Neural-network predictions for possibly hypothetical materials (not calculations).

Crystal  Theory  Valence band offset ΔEv (positive if lower in ZnSiAs2) [eV]
monoclinic Ca3V2O8(11-2)/tetragonal ZnSiAs2(100) heterojunction  ML-r²SCAN+rVV10 with HSE06 band edges  -3.7